Approximate values from a learned model for possibly hypothetical materials (not first-principles results).

Calculations on the (0001) surface of Fe2O3 in R-3c with ML-r2SCAN yield a surface energy of 1.3 J/m2.
With ML-r2SCAN+rVV10, we obtain for a (001)-oriented surface of BaBe3Sb2P19 in P-1 a surface energy of 0.6 J/m2.
Calculations on a (114)-oriented surface of Hf5Cu3Ge2Sb3 in I4/mcm with ML-PBEsol yield a surface energy of 1.4 J/m2.
With ML-r2SCAN+U+rVV10, we obtain for the (110) surface of NaFe(CO3)(SeO3) in Cm a surface energy of 0.5 J/m2.
Calculations on a (10-13)-oriented surface of indium titanium nitride In2Ti9N8 in P-3m1 with ML-r2SCAN yield a surface energy of 1.6 J/m2.
With ML-r2SCAN, we obtain for a (001)-oriented surface of strontium lead zirconium oxide Sr3PbZrO7 in I4mm a surface energy of 0.8 J/m2.
Calculations on a (10-11)-oriented surface of Pt3FePd4 intermetallic in R3 with ML-r2SCAN yield a surface energy of 1.8 J/m2.
Calculations on a (001)-oriented surface of Ba2TaSb3Rh10 in Pm with ML-r2SCAN yield a surface energy of 0.8 J/m2.
Calculations on the (041) surface of VCr3Al in Cm with ML-r2SCAN yield a surface energy of 2.4 J/m2.
With ML-r2SCAN+rVV10, we obtain for the (0001) surface of In2Bi6PdAu4 in P63/mmc a surface energy of 0.6 J/m2.
Calculations on a (211)-oriented surface of Ni2CuGa2 intermetallic in P4/mbm with ML-r2SCAN yield a surface energy of 1.5 J/m2.
With ML-r2SCAN, we obtain for a (11-2)-oriented surface of SrLa8Ir5 intermetallic in C2/m a surface energy of 0.6 J/m2.
With ML-r2SCAN+rVV10, we obtain for a (01-12)-oriented surface of Si2Ni6GeS12 in R3 a surface energy of 0.7 J/m2.
With ML-r2SCAN, we obtain for a (110)-oriented surface of Hg27S26Br in F-43m a surface energy of 0.2 J/m2.
With ML-r2SCAN, we obtain for a (001)-oriented surface of La2Ir3Zn9 intermetallic in Cmcm a surface energy of 1.3 J/m2.
With ML-r2SCAN+U, we obtain for a (001)-oriented surface of Cu5O2(VO4)2 in P-1 a surface energy of 0.6 J/m2.